Estimates, from a fitted model

For each compound: ML-estimated phonon thermal conductivity [W/m·K]; ML-estimated polycrystalline shear modulus [GPa]; ML-estimated Debye temperature [K]; ML-estimated heat conductivity [W m⁻¹ K⁻¹]
YGeTe3 is 1.48, 15, 176, 1.29
NaNdO2 is 3.45, 49, 401, 3.61
MgCd2Sb2 is 0.74, 16, 182, 1.27
K6GaAgPt3S8 is 0.93, 13, 193, 0.83
Ba5Sb6In2 is 0.72, 19, 177, 0.84
Ca5Sb6Pd2 (Pbam, no. 55) is 1.52, 24, 235, 10.7
RuPdSn6 is 1.28, 35, 229, 10.6
Rb3MgAg6Sb9Se19 is 0.367, 12, 157, 0.379